These calculated values have been blurred a little, so none is exact.

If you need the E_rel of the interface interstitial vs. the main interface site for H_i at the In0.25Ga0.75As/GaAs(001) heterointerface (2D concentration of 1.56×10¹⁴ atoms per cm²), approximate HSE06 gives about 0.0 eV.
If approximate HSE06 is used for Br as an interstitial at the interface of GaP on Si(001) (1.69×10¹⁴ per cm²), the resulting ΔE (interstitial in Si bulk minus main interface site) is 0.28 eV.
For substitutional C on Ge or Si sites at the Si0.5Ge0.5/Ge(001) interface (2D concentration of 1.55×10¹⁴ atoms per cm²) (remark: the alloy is an ordered stand-in), we find the approximate r2SCAN energy on the substitutional site in the first atomic layer of Ge relative to the main interface site to be 0.10 eV.
The value we adopt for the approximate r2SCAN relative energy when substituting for Ge in the bulk-like region of Ge (main interface site = 0) of nitrogen occupying Ge or Si lattice sites at the interface of germanium on (111)-oriented silicon (2D concentration of 1.95×10¹⁴ atoms per cm²) (remark: another sort of site lies lower) is 0.65 eV.
For the E_rel of the interface interstitial vs. the main interface site for a substitutional N impurity (Ge or Si site) at the Si0.5Ge0.5-on-Si(001) interface (2D concentration of 1.69×10¹⁴ atoms per cm²) (remark: another sort of site lies lower; the alloy is an ordered stand-in), the approximate r2SCAN value is about -0.24 eV.
Here the site energy when replacing aluminum in the second atomic layer of Al0.25Ga0.75N, with the main interface site taken as zero for Zn substituting for Al or Ga at the Al0.25Ga0.75N/GaN(0001) interface (2D concentration of 2.85×10¹⁴ atoms per cm²) is given by approximate r2SCAN as about 0.05 eV.
[approximate r2SCAN] The E(Ga site, 8th atomic layer of In0.5Ga0.5As) − E(main interface site) for Cd replacing Al, Ga or In at the interface of In0.5Al0.5As grown on (001) In0.5Ga0.5As (2D concentration of 1.44×10¹⁴ atoms per cm²) is about -0.06 eV.
